# Machine-learning estimates for materials that may not exist (not simulated directly)

formula	symmetry	theory	shear modulus [GPa]
LaRa2AsO6	Fm-3m	ML-r2SCAN+rVV10	71